In place of calculations or measurements, all entries below give a machine-learned model's estimate of what the named method would yield. Some random noise has been added.

The estimated r2SCAN number for the dopant segregation energy (positive if the dopant prefers the semiconductor interior to every interface site) of the Ti interstitial located at the Si(001)/amorphous B0.9Hf0.1O1.55 boundary (remark: an idealized interface; a learned potential made the glass) is -0.3 eV.
The estimated r2SCAN result for the minimum segregation energy (interface minus semiconductor interior, at the most favourable site) of interstitial Al at the interface of Si(110) with an overlayer of Pt2Si (remark: an idealized interface) is -2.84 eV.
We consider the first-neighbour pair formed by substitutional Sb on the Hf site and a single Pd atom replacing Si in hafnon, HfSiO4, for which the estimated HSE06 pair binding energy (neutral charge states, negative if unbound) is about 5.8 eV.
According to estimated r2SCAN+rVV10, the impurity-modified work of separation for a layer of Mg(0001) on a substrate of calcium hexaboride-type LaB6(111) with 8.4 atoms of S per square nanometre sandwiched between them (remark: this method has passed no lab check, and failed one on pairs that react) equals 0.4 J/m².
In this work, the defect-defect binding energy for an extra Mo atom between lattice sites trapped at a vacant Ge site in germanium (remark: all defects neutral) at the estimated HSE06 level is 2.7 eV.
Entry for C at a site normally held by W with a single Ru atom replacing W as its nearest neighbour in monolayer WS2 (remark: all defects neutral): estimated HSE06 binding energy = 1.5 eV.
The estimated HSE06 number for the defect-pair binding energy of Ti at an interstitial site and a single Sb atom replacing Te on neighbouring sites in ZnTe (remark: all defects neutral) is 2.2 eV.
For the work of separation of an interface holding F at a coverage of 1.50 ML between La(001) and β-YF3-type YF3(010) (remark: not checked against measurements), estimated r2SCAN yields 0.9 J/m2.
Checked the estimated r2SCAN+rVV10 relaxed film-substrate work of separation for polar orthorhombic hafnia-type ZrO2(210) covered first with an amount of Si equivalent to 0.44 ML and then with Pt(111) (remark: this method failed a lab check: a work of adhesion's change between two substrates) and got 2.01 J/m2.
The estimated HSE06 prediction for the binding energy (drop in energy from two distant neutral defects to one neutral pair) of B at a site normally held by Al in the first coordination shell of substitutional Nb on the Al site in Al2O3 (C2/m) is 1.6 eV.
With estimated HSE06, the complex binding energy (sum of the two neutral formation energies minus that of the neutral pair) for the first-neighbour pair formed by Bi occupying one W site and an adsorbed Cr atom in monolayer WSe2 is 2.6 eV.
